## O solute in Ti at 600 K
ML-r²SCAN results
free energy of grain boundary segregation: -0.09 eV

## Cl solute in Ta at 850 K
ML-r²SCAN results
free energy of grain boundary segregation: -1.90 eV

## N solute in Cu at 850 K
ML-r²SCAN results
free energy of grain boundary segregation: -0.57 eV

## Br solute in Rh at 900 K
ML-r²SCAN results
free energy of grain boundary segregation: -1.35 eV

## Tl in Ta at 550 K
ML-r²SCAN results
free energy of grain boundary segregation: -0.53 eV

## C in Co at 650 K
ML-r²SCAN results
free energy of grain boundary segregation: -0.66 eV

## Ba in Au at 500 K
ML-r²SCAN results
free energy of grain boundary segregation: -1.67 eV

## Pt solute in Au at 400 K
ML-r²SCAN results
free energy of grain boundary segregation: -0.06 eV